Estimated by a model fitted to DFT

Ta₅Si₃ (110) on trigonal GeO₂ (10-11)
functional: ML-estimated r2SCAN+rVV10
remark: this method failed a lab check: work of separation
work per unit area to separate the interface into two free surfaces: 3.4 J m⁻²